Estimated by a model fitted to DFT

| compound | symmetry | system | theory | remark | result |
|---|---|---|---|---|---|
| CuAu-I ordered InGaAs2 | - | lutetium replacing an indium atom beside substitutional aluminum on the indium sublattice, an ordered alloy | ML-HSE06 | - | binding energy (Fermi level at the valence band's top) -0.03 eV |
| wurtzite GaN | P63mc | Na interstitial beside Cl on the N site | ML-estimated HSE06 | shallow levels aren't counted | position of the +3/+1 level above the VBM 2.54 eV |
| Ge | Fd-3m | diffusing Fe interstitials with charge +2, diamond-cubic | ML-estimated r2SCAN | - | long-range migration barrier 0.44 eV |
| β-Ga2O3 | - | Ca_Ga-Mg_Ga pair | ML-HSE06 | shallow levels aren't counted | thermodynamic +1/0 level above the valence band 0.62 eV |